# Surrogate-model predictions for possibly hypothetical materials

MgCr₃S₄ [C2/c], vacancy on the sulfur sublattice (V_S), at the allowed chemical potentials that minimize its formation energy by ML-r2SCAN+rVV10 with HSE06 band edges (remark: further charges may be stable) -> defect formation energy at mid-gap 1.95 eV
αII-oxovanadium(V) phosphate, substitutional nitrogen on the oxygen site (N_O), at the allowed chemical potentials that minimize its formation energy by ML-r2SCAN+rVV10 with HSE06 band edges (remark: further charges may be stable) -> defect formation energy at mid-gap 3.78 eV
ZnGeO3 [R-3], Cl on O's site, in the growth that favours it most by ML-r2SCAN with HSE06 band edges (remark: further charges may be stable) -> defect formation energy at mid-gap 1.59 eV
AgHgVO₄ [Imma], oxygen-on-silver antisite (O_Ag), at the allowed chemical potentials that minimize its formation energy by ML-r2SCAN with HSE06 band edges (remark: further charges may be stable) -> defect formation energy at mid-gap 1.73 eV
B [Pnnm], Ge on B's site, in the growth that favours it most by ML-r2SCAN with HSE06 band edges (remark: further charges may be stable) -> defect formation energy at mid-gap 1.96 eV
ordered GaAs₀.₅P₀.₅ [P4̄m2], substitutional magnesium on the gallium site (Mg_Ga), at the allowed chemical potentials that minimize its formation energy by ML-r2SCAN with HSE06 band edges (remark: further charges may be stable) -> defect formation energy at mid-gap 0.27 eV
copper cadmium tin sulphide (Cu₂CdSnS₄) [I4̄2m], substitutional cobalt on the copper site (Co_Cu) by an ML model of the study of a defect (r2SCAN, against HSE06's band edges) (remark: further charges may be stable) -> formation energy of the defect with the Fermi level at mid-gap, under growth conditions that favour it 0.28 eV
dimagnesium silicate (Mg₂SiO₄) [Pnma], substitutional fluorine on the oxygen site (F_O), at the allowed chemical potentials that minimize its formation energy by ML-r2SCAN with HSE06 band edges (remark: further charges may be stable) -> defect formation energy at mid-gap 0.50 eV
K3Ca2UTe6 [C2/m], Ca on U's site, in the growth that favours it most by ML-r2SCAN with HSE06 band edges (remark: further charges may be stable) -> defect formation energy at mid-gap 1.03 eV
gallium monosulfide (GaS) [P6₃/mmc], sodium interstitial (Naᵢ) by an ML model of the study of a defect (r2SCAN+rVV10, against HSE06's band edges) (remark: further charges may be stable) -> formation energy of the defect with the Fermi level at mid-gap, under growth conditions that favour it 0.74 eV
ordered AgInSe₀.₅S₁.₅ [C2], substitutional nickel on the indium site (Ni_In), at the allowed chemical potentials that minimize its formation energy by ML-r2SCAN+rVV10 with HSE06 band edges (remark: further charges may be stable) -> defect formation energy at mid-gap 0.99 eV
ordered Mg₀.₅Cd₀.₅Te [I4̄2d], vacancy on the cadmium sublattice (V_Cd), at the allowed chemical potentials that minimize its formation energy by ML-r2SCAN+rVV10 with HSE06 band edges (remark: further charges may be stable) -> defect formation energy at mid-gap 1.36 eV
BaCd2As2 [P-3m1], Cd vacancy, in the growth that favours it most by ML-r2SCAN with HSE06 band edges (remark: further charges may be stable) -> defect formation energy at mid-gap 0.99 eV
magnesium carbodiimide (MgCN₂) [P6₃/mmc], substitutional iron on the magnesium site (Fe_Mg), at the allowed chemical potentials that minimize its formation energy by ML-r2SCAN with HSE06 band edges (remark: further charges may be stable) -> defect formation energy at mid-gap 2.18 eV
palladium thiophosphate (Pd₃P₂S₈) [P3̄m1], substitutional scandium on the palladium site (Sc_Pd), at the allowed chemical potentials that minimize its formation energy by ML-r2SCAN+rVV10 with HSE06 band edges (remark: further charges may be stable) -> defect formation energy at mid-gap 1.41 eV
K₃BiO [C2/m], copper interstitial (Cuᵢ) by an ML model of the study of a defect (r2SCAN+rVV10, against HSE06's band edges) (remark: further charges may be stable) -> formation energy of the defect with the Fermi level at mid-gap, under growth conditions that favour it 1.26 eV